Machine-learning estimates, not calculations

At the ML-estimated r²SCAN+rVV10 level, a PrH₂(110)/PtSi(100) stack shows an ideal work of separation of 2.1 J/m^2. At the ML-estimated r²SCAN+rVV10 level, a Tm(101̄1)/NdMg₂(110) stack shows an ideal work of separation of 2.06 J/m^2. At the ML-estimated r²SCAN+rVV10 level, Ir(001)/Nb₂O₅(110) (remark: this method failed a lab check: a work of adhesion's change between two substrates) shows an ideal work of separation of 1.39 J/m^2. At the ML-estimated r²SCAN+rVV10 level, a TiRe(111)/TiGe₂(111) stack shows an ideal work of separation of 4.52 J/m^2. According to ML-estimated r²SCAN+rVV10, Pt(111) on LaAlO3(11−20) (rhombohedral perovskite structure) (remark: this method failed a lab check: a work of adhesion's change between two substrates) has an ideal work of separation of 1.29 J/m^2. At the ML-estimated r²SCAN+rVV10 level, a TiH₂(101)/GaP(100) stack (remark: this method failed a lab check: work of separation) shows an ideal work of separation of 1.71 J/m^2. At the ML-estimated r²SCAN+rVV10 level, an YbPd(110)/Co₂AlSi₂(011̄1) stack shows an ideal work of separation of 2.54 J/m^2. At the ML-estimated r²SCAN+rVV10 level, a Sc₅Ge₃(101̄0)/NbIr(110) stack shows an ideal work of separation of 4 J/m^2. According to ML-estimated r²SCAN+rVV10, a Pd₂Si(101̄0)/YB₆(110) stack has an ideal work of separation of 2.52 J/m^2. At the ML-estimated r²SCAN+rVV10 level, a Tm₂O₂S(0001)/ε-GaSe(0001) stack shows an ideal work of separation of 0.46 J/m^2. At the ML-estimated r²SCAN+rVV10 level, Pm-3n V3Ge(110) on I-42d CuInSe2(110) (remark: this method failed a lab check: work of separation) shows an ideal work of separation of 2.84 J/m^2. According to ML-estimated r²SCAN+rVV10, an Ag₂BaS₂(0001)/CaHBr(001) stack has an ideal work of separation of 0.36 J/m^2.